Approximate values from a learned model for possibly hypothetical materials.

* SrPuMn$_{2}$Sb$_{5}$O$_{19}$ in P$\bar{1}$, triclinic, 300 K: ML-r2SCAN+U median velocity of the phonons responsible for heat conduction 2.81 km s⁻¹
* Pd2O(SO4) in R-3m, at 300 K: ML-r²SCAN median velocity of the phonons responsible for heat conduction 2.67 km s⁻¹
* Gd$_{2}$Be$_{3}$Ge$_{3}$TeO$_{11}$ in P$\bar{3}$m1, trigonal, 300 K: ML-r²SCAN median velocity of the phonons responsible for heat conduction 2.79 km s⁻¹
* BeInAlSiS$_{6}$ in P3$_{1}$, trigonal, 300 K: ML-r²SCAN median velocity of the phonons responsible for heat conduction 2.71 km s⁻¹
* In2Ti5O12 in Amm2, at 300 K: ML-r²SCAN median velocity of the phonons responsible for heat conduction 3.04 km s⁻¹
* Np$_{2}$MnAlF$_{9}$ in C2/m, monoclinic, 300 K: ML-r²SCAN median velocity of the phonons responsible for heat conduction 2.13 km s⁻¹
* CdZnO2 in Pna21, at 300 K: ML-r²SCAN median velocity of the phonons responsible for heat conduction 2.00 km s⁻¹
* Pb$_{2}$MnFeO$_{5}$ in Pnma, orthorhombic, 300 K: ML-r2SCAN+U median velocity of the phonons responsible for heat conduction 1.89 km s⁻¹
* AgCuAsO$_{4}$ in C2/c, monoclinic, 300 K: ML-r²SCAN median velocity of the phonons responsible for heat conduction 1.80 km s⁻¹
* Mg$_{14}$Sn$_{7}$Ge in Fm$\bar{3}$m, cubic, 300 K: ML-r²SCAN median velocity of the phonons responsible for heat conduction 2.18 km s⁻¹
* InSnPaO$_{6}$ in P4$_{2}$nm, tetragonal, 300 K: ML-r2SCAN+U median velocity of the phonons responsible for heat conduction 2.80 km s⁻¹
* BaNi$_{3}$O$_{4}$ in Cmmm, orthorhombic, 300 K: ML-r²SCAN median velocity of the phonons responsible for heat conduction 2.94 km s⁻¹
* La$_{2}$WO$_{6}$ in P2/c, monoclinic, 300 K: ML-r²SCAN median velocity of the phonons responsible for heat conduction 2.52 km s⁻¹
* Ra3Zn2Te2S3 in Cm, at 300 K: ML-r²SCAN median velocity of the phonons responsible for heat conduction 1.57 km s⁻¹
* Zn$_{2}$GaCr$_{3}$S$_{8}$ in R$\bar{3}$m, rhombohedral, 300 K: ML-r²SCAN median velocity of the phonons responsible for heat conduction 3.31 km s⁻¹
* CaSb$_{2}$Te$_{4}$ in R$\bar{3}$m, rhombohedral, 300 K: ML-r2SCAN+rVV10 median velocity of the phonons responsible for heat conduction 1.46 km s⁻¹